Machine-learning estimates, not calculations

Crystal & Theory & Remark & Result \\
\hline
CaIn2P2(0001) (P63/mmc)/ZnWO4(010) (P2/c) interface & ML-estimated r²SCAN+rVV10 & - & work of separation per unit area 1.01 J m⁻² \\
Cd(10-10) (P63/mmc)/Ni3N(11-21) (P6322) interface & ML-estimated r²SCAN+rVV10 & - & work of separation per unit area 2.53 J m⁻² \\
NbN(10-10) (P-6m2)/AgBr(100) (Fm-3m) interface & ML-estimated r²SCAN+rVV10 & this method failed a lab check: work of separation & work of separation per unit area 0.6 J m⁻² \\
Fm-3m LaS(100) on P-3m1 Ba5Nb4O15(0001) & ML-estimated r²SCAN+rVV10 & this method failed a lab check: work of separation & work of separation per unit area 1.01 J m⁻² \\
PdCoO2(0001) (R-3m)/Na(110) (Im-3m) interface & ML-estimated r²SCAN+rVV10 & - & work of separation per unit area 3.54 J m⁻² \\
MnGa(001) (P4/mmm)/Si3Ge(110) (P-4m2) [diamond structure (100)] interface & ML-estimated r²SCAN+rVV10 & this method failed a lab check: work of separation & work of separation per unit area 3.15 J m⁻² \\
ZrAl3(001) (I4/mmm)/RbTbSe2(10-11) (R-3m) interface & ML-estimated r²SCAN+rVV10 & this method failed a lab check: work of separation & work of separation per unit area 0.63 J m⁻² \\
P2/c InTaO4(110) on Cmc21 K2S3(100) & ML-estimated r²SCAN+rVV10 & - & work of separation per unit area 0.61 J m⁻² \\
Sr2Ru3O10(10-1) (C2/m)/ZnS(110) (F-43m) interface & ML-estimated r²SCAN+rVV10 & this method failed a lab check: work of separation & work of separation per unit area 0.77 J m⁻² \\
NbN(100) (Fm-3m)/Mg2SiO4(100) (Pnma) interface & ML-estimated r²SCAN+rVV10 & this method failed a lab check: work of separation & work of separation per unit area 1.3 J m⁻² \\
Ti3AlC2(0001) (P63/mmc)/BeF2(10-10) (P3121) interface & ML-estimated r²SCAN+rVV10 & this method failed a lab check: work of separation & work of separation per unit area 1.71 J m⁻² \\
BaO-terminated BaTiO3(001) (cubic perovskite type)–Rh(001) interface & ML-estimated r²SCAN+rVV10 & this method failed a lab check: a work of adhesion's change between two substrates & interface separation energy 0.89 J m⁻² \\
LaCuO3(01-12) (R-3c)/ZrB12(100) (Fm-3m) interface & ML-estimated r²SCAN+rVV10 & - & work of separation per unit area 5.19 J m⁻² \\
Li(110) (Im-3m)/FeSi2(110) (Cmce) interface & ML-estimated r²SCAN+rVV10 & this method failed a lab check: work of separation & work of separation per unit area 2.32 J m⁻² \\
Co2MnSi(111) (Fm-3m)/Ca3GeO(110) (Imma) interface & ML-estimated r²SCAN+rVV10 & this method failed a lab check: work of separation & work of separation per unit area 2.36 J m⁻² \\
Mo5Si3(110) (I4/mcm)/CuAu(101) (P4/mmm) interface & ML-estimated r²SCAN+rVV10 & - & work of separation per unit area 3.16 J m⁻² \\